Estimates, from a fitted model

# ML-estimated shear modulus μ [GPa]; ML-estimated bulk modulus K [GPa]; ML-estimated Debye temperature [kelvin]; ML-estimated ΔH_f [eV per atom]
Fe2.925Ca0.081Mg0.069Al1.9Ge1.8Si1.2O12: 85 170 640 -2.4
ClFe₂O₄Ta: 37.6 90 330 -2.1
SnO₀.₄F₁.₆: 12.4 20 200 -2.2
O₃PbZn: 44.0 150 310 -1.3
ZrC0.8645Cu0.0455: 144 200 630 -1.0
palladium(I) oxide (Pd₂O): 35.1 170 250 -0.33
Sn₀.₈Rh₆.₃₂W₀.₈₅₃₆Mn₀.₀₂₆₄: 112 250 360 -0.21
B₂PtTi₅: 108 180 490 -0.75
Ba₀.₈Sr₀.₂F₂ (No. 14): 26.0 58 290 -4.2
FeGa₇Sc₃: 56 90 370 -0.54
CCaCl₁₀W₂: 8.6 18 170 -1.2
HfC₀.₇₂₅₂N₀.₂₄₁₇: 201 260 550 -1.4
Fe₂S₄Zn: 29.9 75 340 -0.69
GaMoSi: 120 170 520 -0.35
HfC₀.₈₁₉₄N₀.₁₄₄₆: 198 250 540 -1.2
SrLa2O4: 48.1 90 360 -3.5
Zn₄.₁Co₄Sb₇.₉: 49.2 90 300 -0.20
Ca₀.₁₅Eu₀.₈₅Fe₂As₂: 34.4 48 250 -0.66
GaO₃Tb: 92 190 510 -3.1
V₂Y: 21.9 90 230 0.04
Zr2Al0.5Sb0.5C: 92 140 470 -0.9
B₂Cr₃: 191 270 820 -0.38
Al₀.₆₄Ir₀.₁₆Co₆.₃₂W₀.₈₈: 100 220 450 -0.08
Fe₀.₉₈Ni₀.₀₂: 78 160 460 0.01
FeLa₂O₆Pt: 54 170 340 -2.6
LiCdF3: 29.7 69 360 -2.7
GaNaO₈Si₃: 32.1 59 480 -2.9
DyGe₂Mn₂: 54 100 330 -0.55
Sr₀.₂Yb₀.₈: 9.4 15 120 -0.06
CoSiTi₃: 86 150 500 -0.57
Co0.97Rh0.03: 80 190 450 -0.01
ZrS₀.₀₂O₁.₉₈: 94 180 590 -3.8